# Surrogate-model predictions for known or invented materials (not calculations)

According to ML-r2SCAN with HSE06 band edges, the O self-interstitial in Ge2 O4 Sn1 in Pbam (remark: further charges may be stable) has an ε(0/-) − Ev of 1.27 eV.